ML estimates for possibly hypothetical materials (not simulated directly)

[ML-HSE06] LiGaTi2O6 in Ima2, no. 46: predicted band gap = 4.61 eV
[ML-HSE06 with spin–orbit coupling] AlxGa1−xN (x = 0.0625)–InxAl1−xN (x = 0.25) heterointerface, coherently strained to (0001)-oriented AlN (remark: this method failed a lab check): hole barrier from the first layer into the second = 0.10 eV
[an ML model of a dielectric-dependent hybrid with spin–orbit coupling] Y0.5Bi0.5ScO3/KTaO3 on BiScO3(001) (remark: this method failed a lab check): hole barrier from the first layer into the second = 0.79 eV
[ML-r2SCAN+rVV10] CuInTe2 (001) (I-42d) on a Si (111) (Fd-3m) substrate, fit 2 (remark: this method failed a lab check): work of separation = 1.84 J/m²
[ML-r2SCAN+rVV10] MgIn2S4 (100) (Fd-3m) on an In6WO12 (11-20) (R-3) substrate (remark: this method failed a lab check): work of separation = 1.20 J/m²
[ML-r2SCAN+U] BaSrTi2O6 in P4/mmm, no. 123, (2 0 1) surface: surface energy = 1.20 J/m²
[ML-r2SCAN with HSE06's shift] Ta0.31La0.29Ti0.27W0.13O2.14 glass (remark: a learned potential made the glass; this method failed a lab check): predicted Tauc gap = 4.33 eV
[ML-r2SCAN] MnHf deposited on a-SiO2 (remark: a learned potential made the glass): unrelaxed work of separation = 2.56 J/m²
[ML-r2SCAN+rVV10] single-layer ZrS2 on a VSe2 electrode: unrelaxed work of separation = 0.26 J/m²
[ML-r2SCAN+rVV10] YSi (010) (Cmcm) on a TiC (100) (Fm-3m) substrate (remark: this method failed a lab check): work of separation = 1.89 J/m²
[ML-r2SCAN] CdW2Er6 in P1, no. 1 (remark: 4f levels left out): predicted band gap = 0.00 eV
[ML-r2SCAN] TaCrC in Cm: shear modulus = 144 GPa
[ML-r2SCAN+rVV10] Mg2RhIr in R3m: plasma frequency = 5.38 eV
[ML-r2SCAN+rVV10] amorphous Ti66Zr34 oxide (remark: a learned potential made the glass): density = 4.52 g/cm³
[ML-r2SCAN+rVV10] amorphous Sn62Ta38 oxide (remark: a learned potential made the glass): Young's modulus = 114 GPa
[ML-r2SCAN with HSE06 band edges] Zn3(AsO4)2 in P2_1/c, no. 14, Li replacing Zn (Li_Zn), optimal growth conditions for forming the defect (remark: further charges may be stable): formation energy with Fermi level in mid gap = 0.96 eV